* hexagonal zirconium [P63/mmc], dilute solid solution of silicon: ML-r2SCAN heat of solution from its element -0.98 eV
* bcc tantalum metal, dilute solid solution of tungsten: ML-r2SCAN heat of solution from its element -0.17 eV
* hexagonal calcium metal [P63/mmc], dilute solid solution of yttrium: ML-r2SCAN heat of solution from its element 0.56 eV
* hexagonal titanium [P63/mmc], dilute solid solution of hafnium: ML-r2SCAN heat of solution from its element 0.19 eV
* Ru [P63/mmc], dilute Hf solute: ML-r2SCAN heat of solution from its element -0.52 eV
* body-centered tetragonal indium metal, dilute solid solution of palladium: ML-r2SCAN heat of solution from its element -0.47 eV